Li4AgAlP2Se (Cccm) by ML-hybrid DFT (HSE06) -> predicted VBM–CBM gap 2.18 eV
SrCaCoO4 (P-1) by ML-hybrid DFT (HSE06) -> predicted VBM–CBM gap 3.10 eV
CdHCl3 (P21/m) by ML-r²SCAN+rVV10 -> electron band mass 0.45 mₑ
ordered Cs2.5Rb0.5LaBiAs(112) surface (C2/m) by ML-r²SCAN+rVV10 -> ionization potential (IP) 2.20 eV
ZrCu5/3C-SiC (110) metal-semiconductor junction by ML-r²SCAN with HSE06 band edges (remark: this method failed a lab check) -> Schottky barrier height for electrons 0.56 eV
Rb2MgCl4 (I4/mmm) by ML-r²SCAN+rVV10 -> electron band mass 0.43 mₑ
Na2BeS2 (Ibam) by ML-hybrid DFT (HSE06) -> predicted VBM–CBM gap 4.65 eV
AgGd2SbO4(TeO3)2(110) surface (P-1) by ML-DFT (r2SCAN) -> ionization potential (IP) 5.72 eV
Ca2ZrPbO6 (P21/c), T = 300 K by ML-DFT (r2SCAN) -> monoisotopic lattice thermal conductivity 3.4 W/m·K
α-In2Se3 monolayer (octahedral In down) supported on Y (0001) by ML-r²SCAN+rVV10 with HSE06 band edges (remark: this method failed a lab check) -> Schottky barrier height for electrons 0.05 eV
CoHg4Ni4 (I4/mmm) by ML-DFT (r2SCAN) -> plasma frequency ω_p 4.84 eV
Ba2TmNbO6 (P21) by ML-DFT (r2SCAN) -> electron band mass 0.96 mₑ
K2NaAs (P63/mmc) by ML-DFT (r2SCAN) -> optical dielectric constant 6.07
junction between AgTaxSb1−xO3 (x = 0.75) and KNbO3, pseudomorphic on Sr0.5Ca0.5HfO3(001) by an ML model of a dielectric-dependent hybrid+SOC (remark: this method failed a lab check) -> valence band offset (first layer relative to the second layer) 0.14 eV
amorphous Ga18Si13S37Sb32 by ML-r²SCAN+rVV10 (remark: a learned potential made the glass) -> elastic modulus (E) 32.7 GPa
MgBe3Si4P8 (I-42m) by ML-DD-r²SCANH -> predicted VBM–CBM gap 1.91 eV
junction between LaxBi1−xScO3 (x = 0.5) and BaTiO3, pseudomorphic on SrTiO3(001) by an ML model of a dielectric-dependent hybrid+SOC (remark: this method failed a lab check) -> conduction band offset (second layer relative to the first layer) -1.36 eV
bilayer CoCl2 by ML-r²SCAN+rVV10 (remark: this method failed a lab check) -> work of separation W_sep 0.207 J/m²
La3InO6 (Cmc21), interstitial phosphorus atom (P_i) by an ML model of the study of a defect (r²SCAN, against HSE06's band edges, with one trapped carrier's self-interaction removed) (remark: further charges may be stable) -> ΔH_f of the defect at E_F = E_VBM + E_g/2 in its most favorable growth limit 2.43 eV
In4Sb3As (P-43m), (110) surface by ML-r²SCAN+rVV10 -> surface energy per unit area 0.57 J/m²
Y2SiO5(100) surface (C2/c), from the bulk band edges by ML-hybrid DFT (HSE06) -> ionization potential (IP) 7.02 eV
Rb2La10In11Bi5 (P4/mmm) by ML-DFT (r2SCAN) -> predicted VBM–CBM gap 0.00 eV
amorphous silicon boron tellurium oxide (Si0.52B0.42Te0.06O1.79) by ML-r²SCAN with HSE06's shift (remark: a learned potential made the glass; this method failed a lab check) -> predicted Tauc-plot optical bandgap 5.74 eV
Rb2YPuS4 (P2/m) by ML-hybrid DFT (HSE06) -> predicted VBM–CBM gap 2.30 eV